Machine-learning estimates, not calculations

| compound | system | method | binding energy (positive if they attract) (Fermi level at the conduction band's bottom) [eV] |
|---|---|---|---|
| zinc-blende GaAs | nearest-neighbour pair of the Cl-on-As substitution and Li at an interstitial site | surrogate HSE06 | 0.35 |